Approximate values: calculated results with some random noise added.

As for As substituting for Ge or Si at the interface between Si₀.₅Ge₀.₅ and the Ge(001) substrate (0.78×10¹⁴ per cm²) (remark: the alloy is an ordered stand-in), the segregation energy (from the interior of Ge) with approximate r2SCAN comes out at -0.11 eV.
Question: For C in place of As or P at the interface of In0.5Al0.5As on InP(001) (0.72×10¹⁴ per cm²), what is the segregation energy (from the interior of In0.5Al0.5As) in approximate r2SCAN? Answer: 0.19 eV.
Estimated segregation energy (from the interior of GaSb) for Al incorporated on the Ga sublattice at the InAs-on-GaSb(001) interface (0.66×10¹⁴ per cm²) (approximate r2SCAN): about 0.0 eV.
For Br as an interstitial at the interface of Si0.5Ge0.5 on Ge(001) (1.55×10¹⁴ per cm²) (remark: the alloy is an ordered stand-in), the approximate HSE06 segregation energy (from the interior of Ge) is -0.09 eV.
For reference, the approximate HSE06 segregation energy (from the interior of In0.5Ga0.5P) for O incorporated on the P sublattice at the In₀.₅Al₀.₅P-on-In₀.₅Ga₀.₅P(001) interface (1.55×10¹⁴ per cm²) is -0.85 eV.
Estimated segregation energy (from the interior of Ge) for Zn in place of Ge or Si at the interface of Ge on Si0.25Ge0.75(001) (1.59×10¹⁴ per cm²) (remark: the alloy is an ordered stand-in) (approximate r2SCAN): 0.0 eV.
Method: approximate HSE06; property: segregation energy (from the interior of In0.5Ga0.5As); structure: substitutional Mn on the Al, Ga or In site at the In₀.₅Al₀.₅As/In₀.₅Ga₀.₅As(001) heterointerface (1.44×10¹⁴ per cm²); value: about 0.03 eV.
Based on approximate r2SCAN, the segregation energy (from the interior of Si) for gallium substituted for germanium or silicon at the interface of Si₀.₇₅Ge₀.₂₅ grown on Si(001) (0.84×10¹⁴ per cm²) (remark: the alloy is an ordered stand-in) is estimated at -0.12 eV.
